Machine-learning estimates, not calculations

* MgWO4(010) with an IrF3(10-14) overlayer: estimated r2SCAN+rVV10 work per unit area to separate the interface into two free surfaces 1.7 J/m^2
* MnPt(001) with a Cu(100) overlayer: estimated r2SCAN+rVV10 work per unit area to separate the interface into two free surfaces 3.5 J/m^2
* BaO(100) with a tetragonal MoO2(001) overlayer: estimated r2SCAN+rVV10 (remark: this method failed a lab check: work of separation) work per unit area to separate the interface into two free surfaces 1.2 J/m^2
* P-31m Ta2N(10-10) on P63mc AlN(10-10): estimated r2SCAN+rVV10 (remark: this method failed a lab check: work of separation) work per unit area to separate the interface into two free surfaces 2.7 J/m^2
* RuIn3(101) with a SrMg(110) overlayer: estimated r2SCAN+rVV10 (remark: this method failed a lab check: work of separation) work per unit area to separate the interface into two free surfaces 1.7 J/m^2
* P63/mmc Lu(0001) on P63/mmc Hf(10-10): estimated r2SCAN+rVV10 work per unit area to separate the interface into two free surfaces 3.2 J/m^2
* Gd2BiO2(001) with a TiIr3(100) overlayer: estimated r2SCAN+rVV10 work per unit area to separate the interface into two free surfaces 4 J/m^2
* ThN(100) with a ZrS(001) overlayer: estimated r2SCAN+rVV10 work per unit area to separate the interface into two free surfaces 1.7 J/m^2
* YZn(100) with a Co2FeAl(100) overlayer: estimated r2SCAN+rVV10 work per unit area to separate the interface into two free surfaces 3.6 J/m^2
* NbP(001) with a Hf2Si(001) overlayer: estimated r2SCAN+rVV10 work per unit area to separate the interface into two free surfaces 4.9 J/m^2
* MoP(10-10) with a Ni2In3(0001) overlayer: estimated r2SCAN+rVV10 work per unit area to separate the interface into two free surfaces 1.8 J/m^2
* Pnma K2SO4(001) on Fm-3m MgS(100): estimated r2SCAN+rVV10 work per unit area to separate the interface into two free surfaces 0.4 J/m^2
* P4/mbm Nb3B2(100) on P63/mmc Zr(10-10): estimated r2SCAN+rVV10 work per unit area to separate the interface into two free surfaces 4.6 J/m^2
* InF3(01-12) with a NiAl(110) overlayer: estimated r2SCAN+rVV10 (remark: this method failed a lab check: work of separation) work per unit area to separate the interface into two free surfaces 1.1 J/m^2
* Fd-3m LaMg2(111) on P63mc ZnO(10-10): estimated r2SCAN+rVV10 (remark: this method failed a lab check: work of separation) work per unit area to separate the interface into two free surfaces 2.4 J/m^2
* Re(0001)/BaF2(111) interface: estimated r2SCAN+rVV10 (remark: this method failed a lab check: a work of adhesion's change between two substrates) reversible work per unit area to separate the interface into two free surfaces 0.7 J/m^2
* TiTc(111) with an YH2(111) overlayer: estimated r2SCAN+rVV10 work per unit area to separate the interface into two free surfaces 2.4 J/m^2
* Pd(111)/TiSi-terminated Ti5Si3(0001) interface: estimated r2SCAN+rVV10 (remark: this method has passed no lab check, and failed one on pairs that react) reversible work per unit area to separate the interface into two free surfaces 4.6 J/m^2
* CoAl(110)/Ca-terminated CaTiO3(010) interface: estimated r2SCAN+rVV10 (remark: this method failed a lab check: a work of adhesion's change between two substrates) reversible work per unit area to separate the interface into two free surfaces 0.9 J/m^2
* PdTe2(0001) with a FeNi3(100) overlayer: estimated r2SCAN+rVV10 work per unit area to separate the interface into two free surfaces 2.3 J/m^2
* Ce(001) on In2O3(11−20) (corundum structure): estimated r2SCAN+rVV10 (remark: this method failed a lab check: a work of adhesion's change between two substrates) reversible work per unit area to separate the interface into two free surfaces 3.8 J/m^2
* FeSi(110) with a TmMg(110) overlayer: estimated r2SCAN+rVV10 (remark: this method failed a lab check: work of separation) work per unit area to separate the interface into two free surfaces 3.4 J/m^2
* Hf(10-11) with a PdSi(011) overlayer: estimated r2SCAN+rVV10 work per unit area to separate the interface into two free surfaces 3.7 J/m^2
* Sr4P2O(101) with a Ru(0001) overlayer: estimated r2SCAN+rVV10 (remark: this method failed a lab check: work of separation) work per unit area to separate the interface into two free surfaces 2.1 J/m^2
* GeF2(011) with a CaBr2(110) overlayer: estimated r2SCAN+rVV10 work per unit area to separate the interface into two free surfaces 0.4 J/m^2
* Fm-3m PbF2(110) on I-42d AgGaS2(101): estimated r2SCAN+rVV10 work per unit area to separate the interface into two free surfaces 0.7 J/m^2
* TaRu(110) with a Co2MnSi(110) overlayer: estimated r2SCAN+rVV10 work per unit area to separate the interface into two free surfaces 4.5 J/m^2
* Fm-3m Co2FeAl(111) on F-43m ZnSe(111)B: estimated r2SCAN+rVV10 (remark: this method failed a lab check: work of separation) work per unit area to separate the interface into two free surfaces 2 J/m^2
* VB2(10-12) with a BaMoO3(100) overlayer: estimated r2SCAN+rVV10 work per unit area to separate the interface into two free surfaces 3.9 J/m^2
* P6/mmm TaB2(0001) on Im-3m Li(100): estimated r2SCAN+rVV10 work per unit area to separate the interface into two free surfaces 3.4 J/m^2
* Im-3m Li(100) on P-6m2 MoP(10-10): estimated r2SCAN+rVV10 work per unit area to separate the interface into two free surfaces 2.4 J/m^2
* Ni(111) on HfN(110) (rock salt structure): estimated r2SCAN+rVV10 (remark: this method has passed no lab check, and failed one on pairs that react) reversible work per unit area to separate the interface into two free surfaces 3.9 J/m^2